Q: What does ML-r²SCAN give for rhombohedral Ga4LaNiPt2 (#166)?
A: The estimated E_gap is 0.0 eV.

Task: estimate the ML-r²SCAN result for the (10-11) surface of Hf3Ti4NiTe9 (P-3m1).
Answer: r²SCAN ΔE_ads(N) -1.4 eV

Q: What does ML-HSE06 give for a-Al0.13Ge0.37Te0.16Se0.34 (remark: a learned potential made the glass)?
A: The estimated band gap E_g excluding band-tail states is 1.8 eV.

Task: estimate the ML-r2SCAN+rVV10 with HSE06 band edges result for the P6_3/mmc Ti(10-11)/I-42d ZnSiAs2(110) interface, coincidence cell 2 (remark: this method failed a lab check).
Answer: Schottky barrier height for electrons 0.9 eV

Task: estimate the ML-r2SCAN+rVV10 result for a-Hf0.77Ta0.18Al0.05O2.06 (remark: a learned potential made the glass).
Answer: elastic modulus (E) 142 GPa

Q: What does ML-r²SCAN give for triclinic AsBa2Cs2KO12W2 (#2)?
A: The ε_∞ is 2.7.

Q: What does ML-r²SCAN give for monoclinic B2Pd5 (#15)?
A: The modulus of rigidity is 50 GPa.

Q: What does ML-r²SCAN give for a (10-1)-oriented monoclinic In2O4Sr surface (#14) (from the bulk band edges)?
A: The ionisation energy is 5.8 eV.

Task: estimate the ML-r2SCAN+rVV10 with HSE06 band edges result for Fm-3m Na2O(110) on top of Fd-3m ZnGa2O4(100).
Answer: VBM of Na2O relative to ZnGa2O4 1.5 eV

Task: estimate the ML-r2SCAN with HSE06 band edges result for the GaAs(110)–Hf2Pd interface (remark: this method failed a lab check).
Answer: Schottky barrier height for electrons 0.4 eV

Task: estimate the ML-r2SCAN+rVV10 with HSE06 band edges result for the sulfur vacancy in orthorhombic CeCsS3Zn (#63) (in the growth that favours it most) (remark: further charges may be stable).
Answer: formation energy ΔE_f with the Fermi level at the center of the bandgap 1.8 eV

Task: estimate the ML-r2SCAN with HSE06 band edges result for an oxygen atom occupying a nitrogen lattice site in hexagonal MoN2 (#194) (remark: further charges may be stable).
Answer: (+/0) defect level above the top of the valence band 0.8 eV

Task: estimate the ML-r2SCAN with hybrid band edges result for Si with a Sr0.6B0.4O0.73N0.31 overlayer (remark: a learned potential made the glass; this method failed a lab check).
Answer: electron tunneling barrier 1.1 eV

Q: What does ML-r2SCAN+rVV10 give for trigonal C2N6Sc3Ta6 (#162)?
A: The estimated E_gap is 0.0 eV.

Task: estimate the ML model of a dielectric-dependent hybrid + SOC result for β-AlGaO3/β-Al0.75In0.5Ga0.75O3 on β-Al0.25In0.5Ga1.25O3(001) (remark: this method failed a lab check).
Answer: CBM of β-Al0.75In0.5Ga0.75O3 relative to β-AlGaO3 -0.6 eV

Task: estimate the ML-RPBE result for the (110) surface of Sc3Ru4 (Immm).
Answer: N adsorption energy (RPBE) -1.5 eV